Rough figures, taken from calculations and perturbed at random.

Note on O-vacancy-assisted migration of O-site N in wurtzite BeO (#186, singly positive): migration barrier (within the (0 0 1) plane) with approximate HSE06 is about 3.06 eV.
For the β-Ga₂O₃(100)–SrSi interface (remark: this method failed its lab check), the hole barrier at the approximate r²SCAN with HSE06 band edges level of theory is 4.18 eV.
If approximate HSE06 is used for O-vacancy-assisted migration of O-site N in polar orthorhombic HfO₂ (#29, singly positive), the resulting migration barrier (along [0 0 1]) is 1.7 eV.
If approximate HSE06 is used for a Cᵢ-Sb_Si pair in diamond cubic Si, the resulting transition level above valence band (+1/0) is about 1.15 eV.
The approximate HSE06 functional places the binding energy (positive if they attract) (Fermi level at mid-gap) for Cl on Se's site next to Cl on Se's site in zinc-blende ZnSe (F-43m) at about -0.1 eV.
Approximate r2SCAN unrelaxed work of separation for RuTi on amorphous HfSiO4 (remark: a learned potential made the glass): about 2.44 J/m².
